Surrogate-model predictions

| compound | symmetry | case | method | remark | result |
|---|---|---|---|---|---|
| wurtzite GaN | P6<sub>3</sub>mc | defect pair of substitutional strontium on the gallium site and substitutional indium on the gallium site | ML-estimated hybrid DFT (HSE06) | shallow levels aren't counted | transition level above valence band (0/-1) 0.69 eV |
| α-Al2O3 | R-3c | Cl on O's site next to Re on Al's site | ML-predicted hybrid DFT (HSE06) | shallow levels aren't counted | transition level above valence band (+3/+2) 2.43 eV |
| ferroelectric orthorhombic HfO<sub>2</sub> | - | defect pair of a nickel interstitial and substitutional beryllium on the hafnium site | estimated hybrid DFT (HSE06) | shallow levels aren't counted | transition level above valence band (-2/-4) 5.81 eV |
| 3C-SiC | - | defect pair of substitutional tellurium on the carbon site and substitutional chlorine on the carbon site | surrogate hybrid DFT (HSE06) | shallow levels aren't counted | transition level above valence band (+4/+3) 0.79 eV |